Estimates for ideal, clean interfaces

* Lu2Ti2O7(110) (Fd-3m)/Lu2Sn2O7(110) (Fd-3m): surrogate r²SCAN+rVV10 work of separation 1.74 J/m²
* NiSi2(111) covered by Pt(111): surrogate r²SCAN+rVV10 (remark: this method has passed no lab check, and failed one on pairs that react) work of separation 4.11 J/m²